Estimates, from a fitted model

# ML-estimated average atomic volume [Å^3]; ML-estimated melting point [K]
KNaGe2O5 14.90 1151
Mg0.8573Zn0.0953Fe0.04Al0.055Si0.9525O3 10.57 1673
Nb3PdTe6 25.0 1408
Na6Sc4Ta6Ga2S27 21.8 1255
Cs3FIrSe3 33.3 961
VCr2Te2 19.79 1380
V2S3 16.32 1525
SiW 13.92 2453
K2P4Pd3O14 14.47 1072
Ga2Ge2O15Ta12S12 15.92 1703
Na3PH14SO10 9.97 587
K2NaAg3As6C6 25.3 741
La5Ti2AgTe5O7 20.8 1772
La2CdSe4 27.9 1625
Al2Nb3O12 13.31 1767
ZnSO3 12.98 878
IrSbSe 19.56 1833
Mg2SbAu 20.9 1122
CsFeNb2O7 15.93 1592
InSnSe 29.8 869
Nd4Ag8B6SeO21 12.96 1296
Ge2.97Si0.03Bi3O10.5 14.72 1208
Pb0.92Sr0.475Zr0.08Ti0.525O3 13.77 1560
KInAs2O7 (P2_1/c, No. 14) 14.73 1331
Cd11Mn10 18.09 1117
YCu0.5Ge2Au1.5 (I4/mmm) 18.59 1285
GdSbMoO 19.02 1804
AsI3O 33.9 438
Sr2HfIrO6 12.91 2262
NaGaS2O6 (Pnma, No. 62) 12.80 833
SrCINO (Pnma, No. 62) 21.5 947
ZrP2Cl10 28.5 380